Machine-learning estimates, not calculations

Calculations on substitutional Al on the In site adjacent to substitutional Mg on the Ga site in crystalline InGaZnO4, with Ga and Zn ordered in rows with ML-HSE06 yield a fixed-charge binding energy for Al_In(0) + Mg_Ga(0) → Al_In–Mg_Ga(0) of 0.2 eV. With surrogate HSE06, we obtain for W replacing a Ga atom paired with the Ga vacancy in monoclinic Ga2O3 a binding energy in the neutral charge state of 5.87 eV. With surrogate HSE06, we obtain for a nearest-neighbor pair of Li on the B site and a Ca atom occupying a B site in cubic BN a binding energy for all-neutral constituents of 2.19 eV. Calculations on In on Ga's site next to Y on Ga's site in wurtzite GaN with estimated HSE06 yield a binding energy (positive if they attract) (Fermi level at the valence band's top) of -0.05 eV.